| Formula | Space group | Case | Method | Result |
|---|---|---|---|---|
| tetragonal ordered Hf$_{0.125}$Zr$_{0.375}$Ti$_{0.5}$Ge | I4/mcm | - | ML-r2SCAN meta-GGA | elastic constant (C13) 65 GPa |
| tetragonal AlRu$_{2}$Ta | P4/mmm | - | ML-r2SCAN meta-GGA | reflectance (450 nm) 53 % |
| Hf2Pd9Pt | P4/mmm | - | ML-r2SCAN meta-GGA | mean sound speed 2.6 km/s |
| rhombohedral Ba$_{2}$Rh$_{8}$Sc$_{11}$V | R3 | - | ML-r2SCAN meta-GGA | resistivity times mean free path along worst axis 52 ×10⁻¹⁶ Ω m² |
| cubic Bi$_{3}$Ga$_{5}$O$_{12}$ | Ia$\bar{3}$d | H at an interstitial site (H$_{\mathrm{i}}$) | ML-r2SCAN, against HSE06's band edges | defect's deepest level, from the nearer band edge 1.2 eV |
| monoclinic FO$_{4}$SV | C2/c | - | ML-r2SCAN+U | vibrational free energy (1000 K) -156 meV/atom |
| orthorhombic CuLaMg$_{2}$S$_{4}$ | Cmcm | - | ML-r2SCAN shifted to the HSE06 gap | refractive index at long wavelengths 2.5 |
| tetragonal Al$_{4}$Pt$_{3}$RhY$_{2}$ | P$\bar{4}$m2 | - | ML-r2SCAN meta-GGA | hydrostatic bulk modulus 140 GPa |
| monoclinic Ge$_{3}$PtY$_{3}$ | P2/m | - | ML-r2SCAN meta-GGA | longitudinal sound speed 4.7 km/s |
| monoclinic Ge$_{2}$Ir$_{2}$La$_{5}$O$_{10}$ | P2/m | - | ML-r2SCAN meta-GGA | reflectance (633 nm) 21 % |
| triclinic F$_{6}$O$_{2}$SnZn$_{3}$ | P1 | - | ML-r2SCAN+rVV10 | net moment 0.00 μB/atom |
| tetragonal Ag$_{2}$GaSe$_{4}$Sr | I$\bar{4}$2m | - | ML-r2SCAN meta-GGA | interband ε2 (1 eV) 2.8 |
| monoclinic Au$_{3}$Cd$_{6}$Ga$_{5}$Gd$_{2}$Li | Cm | - | ML-r2SCAN meta-GGA | states at the Fermi level 0.27 per eV per atom |
| monoclinic Cl$_{8}$CuK$_{2}$V | P2/m | - | ML-r2SCAN+U | predicted band gap with spin-orbit coupling 0.5 eV |
| Ag2AlSbTe4 | P1 | - | ML-r2SCAN + spin-orbit coupling | conduction spin splitting 38 meV |
| triclinic C$_{10}$H$_{10}$Cl$_{2}$V$_{2}$O$_{3}$ | P$\bar{1}$ | - | ML-r2SCAN+rVV10 shifted to the HSE06 gap | onset of direct absorption at 10 per μm 3.9 eV |
| La2CoCuAg | P21/m | - | ML-r2SCAN meta-GGA | elastic constant (C13) 40 GPa |
| trigonal AgLa$_{2}$Pt$_{2}$Sc$_{10}$Y$_{8}$ | P$\bar{3}$m1 | - | ML-r2SCAN meta-GGA | resistivity times mean free path 31 ×10⁻¹⁶ Ω m² |
| orthorhombic ordered Cd$_{0.6}$Zn$_{0.4}$Te$_{0.2}$Se$_{0.8}$ | Imm2 | - | ML-r2SCAN+rVV10 and r2SCAN | largest longitudinal e 0.2 C/m² |
| V-terminated SrVO$_{3}$(001) (cubic perovskite structure) with an Ir(111) overlayer | - | - | ML-r2SCAN+rVV10 | spacing 2.2 Å |
| monoclinic K$_{2}$RbS$_{4}$Sc$_{3}$Te$_{2}$ | Cc | - | ML-r2SCAN meta-GGA | predicted least direct gap 1.7 eV |
| CdHgTeS | P-1 | - | ML-r2SCAN+rVV10 and r2SCAN | total infrared intensity 943 km/mol |
| orthorhombic Mg$_{3}$MnO$_{4}$ | Cmmm | - | ML-r2SCAN meta-GGA | mean phonon frequency 363 cm-1 |
| Ti2IrZn5 | Pbam | - | ML-r2SCAN meta-GGA | resistivity times mean free path along worst axis 24 ×10⁻¹⁶ Ω m² |